Source of all values: a machine-learned model estimating the named method's output, not calculations or measurements. Some random noise has been added.

For interstitial Au located at the Si(111)/YIn boundary (remark: an idealized interface), ML-r2SCAN gives the best-site segregation energy (interface minus semiconductor interior) as -4.0 eV.
In the ML-r2SCAN description of a single Mn interstitial at the interface of Ge(001) with an overlayer of WSi2 (remark: an idealized interface), the interfacial segregation energy is -2.4 eV.
When a complex of the In_Sc substitutional defect and substitutional Sr on the Sc site at nearest-neighbour separation in bixbyite Sc2O3 is treated with ML-HSE06, the association energy (energy released on pairing, with all species neutral) is 0.4 eV.
If you need the neutral-pair binding energy for Al2O3 (C2/m) with an extra Pt atom between lattice sites sitting right next to one Pt atom in an interstitial position, ML-HSE06 gives 1.56 eV.
Next is an overlayer of Nb(110) on anti-rutile-type Ti2N(111) with 3.1e14 atoms/cm² of Zr at the buried interface (remark: not checked against measurements), where ML-r2SCAN puts the work of separation (relaxed separated slabs minus the joined interface, per unit area, with the impurity on its preferred side) at 2.7 J/m2.
[ML-r2SCAN+rVV10] The work of separation after relaxation for a layer of RuAl(110) on a substrate of Y-ended aluminium diboride-type YB2(11-21) with Al at 11.1 atoms per nm² sandwiched between them (remark: this method has passed no lab check, and failed one on pairs that react) is 2.93 J/m².
The ML-HSE06 value of the defect-defect binding energy for a complex of the P-on-O substitution and the Nb interstitial at nearest-neighbour separation in HfSiO4 (I41/amd) (remark: all defects neutral) is 6.03 eV.
